| formula | space group | functional | direct absorption edge (α = 1 μm⁻¹) [eV] |
|---|---|---|---|
| Sr3Sn2Se5 | C2/m | ML-r²SCAN+rVV10 shifted to the HSE06 gap | 1.70 |
| orthorhombic Tl3SbSe4 | Pnma | ML-r²SCAN+rVV10 shifted to the HSE06 gap | 1.70 |
| tetragonal Bi2InO2S2Cl | I4mm | ML-r²SCAN+rVV10 shifted to the HSE06 gap | 2.47 |
| rhombohedral Li3Y3ZrS8 | R-3m | ML-r²SCAN shifted to the HSE06 gap | 2.97 |